Machine-learning estimates, not calculations

According to estimated HSE, the (F$_\text{i}$ + Li$_\text{i}$) complex in baddeleyite-type hafnia (remark: shallow levels aren't counted) has a transition level above valence band (+1/0) of 1.04 eV.
At the ML-r²SCAN level, zinc interstitial migration in gallium nitride (GaN) [P6$_{3}$mc] (wurtzite, charge state 0) shows a migration barrier of 0.67 eV.
According to ML-predicted HSE, the (Al$_\text{Sc}$ + P$_\text{Sc}$) complex in cubic scandia [Ia$\bar{3}$] has a binding energy (positive if they attract) (Al_Sc(0) + P_Sc(0) → Al_Sc–P_Sc(0)) of 0.4 eV.
According to ML-estimated HSE, the (Sn$_\text{C}$ + V$_\text{Si}$) complex in 4H-silicon carbide (remark: shallow levels aren't counted) has a transition level above valence band (0/-1) of 1.61 eV.
According to ML-predicted HSE, the (Cd$_\text{Cu}$ + Re$_\text{Cu}$) complex in cuprite copper(I) oxide has a binding energy (positive if they attract) (Cd_Cu(0) + Re_Cu(+1) → Cd_Cu–Re_Cu(+1)) of 0.53 eV.
According to ML-predicted HSE, the (Al$_\text{In}$ + Zn$_\text{O}$) complex in IGZO (InGaZnO$_{4}$) [P2/m] (alloy with ordered site occupancy) has a binding energy (positive if they attract) (Al_In(0) + Zn_O(+4) → Al_In–Zn_O(+4)) of 0.92 eV.
At the ML-HSE level, As on N's site next to Be on Al's site in wurtzite AlN [P63mc] shows a binding energy (positive if they attract) (Fermi level at mid-gap) of 0.61 eV.
At the ML-HSE level, Be migration by the vacancy mechanism in BAs [F-43m] (zinc-blende, on B's site, paired with a vacancy of B, charge 0) shows a migration barrier of 3.66 eV.
According to ML-estimated HSE, the (As$_\text{N}$ + V$_\text{N}$) complex in beta-silicon nitride [P6$_{3}$/m] (remark: shallow levels aren't counted) has a transition level above valence band (-2/-3) of 5.28 eV.
At the ML-HSE level, the (F$_\text{As}$ + Re$_\text{Ga}$) complex in ZB gallium arsenide shows a binding energy (positive if they attract) (between neutral defects) of 0.99 eV.
According to ML-estimated HSE, the (Nb$_\text{Si}$ + H$_\text{i}$) complex in low quartz (silica) (remark: shallow levels aren't counted) has a transition level above valence band (+1/0) of 3.51 eV.
At the surrogate HSE level, the (C$_\text{In}$ + Mo$_\text{In}$) complex in cubic indium(III) oxide shows a binding energy (positive if they attract) (Fermi level at mid-gap) of 0.21 eV.
At the ML-predicted r²SCAN level, platinum interstitial migration in indium phosphide (InP) [F$\bar{4}$3m] (zinc-blende, charge state +2) shows a migration barrier of 1.07 eV.
At the ML-predicted HSE level, the (F$_\text{O}$ + Mn$_\text{i}$) complex in magnesium oxide (MgO) [Fm$\bar{3}$m] (remark: shallow levels aren't counted) shows a transition level above valence band (+1/0) of 5.35 eV.
According to estimated HSE, the (Pd$_\text{Si}$ + Si$_\text{i}$) complex in diamond cubic silicon [Fd$\bar{3}$m] (remark: shallow levels aren't counted) has a transition level above valence band (+1/0) of 0.49 eV.
According to estimated HSE, the (Mo$_\text{Zn}$ + Ta$_\text{Zn}$) complex in B4 zinc oxide has a binding energy (positive if they attract) (Mo_Zn(+3) + Ta_Zn(+3) → Mo_Zn–Ta_Zn(+6)) of -2.97 eV.
At the estimated r²SCAN level, tungsten interstitial migration in zirconium dioxide (ZrO$_{2}$) [P4$_{2}$/nmc] (tetragonal, charge state +6) shows a migration barrier of 3.03 eV.
At the ML-estimated HSE level, the (C$_\text{O}$ + Sc$_\text{Al}$) complex in α-aluminum oxide (remark: shallow levels aren't counted) shows a transition level above valence band (+3/+2) of 2.22 eV.
At the surrogate r²SCAN level, Ga migration by the interstitial mechanism in GeO2 [P42/mnm] (rutile, charge +1) shows a migration barrier of 0.73 eV.
According to estimated HSE, Ca on Al's site next to interstitial Be in rhombohedral LaAlO3 [R-3c] (remark: shallow levels aren't counted) has a transition level above valence band (+1/-1) of 4.81 eV.
At the ML-predicted HSE level, the (P$_\text{Si}$ + W$_\text{Si}$) complex in zincblende SiGe [F$\bar{4}$3m] (alloy with ordered site occupancy) (remark: shallow levels aren't counted) shows a transition level above valence band (0/-1) of 1.05 eV.
At the surrogate HSE level, Ga on Mo's site next to O on S's site in 2H-MoS2 [P63/mmc] (remark: shallow levels aren't counted) shows a transition level above valence band (0/-1) of 0.18 eV.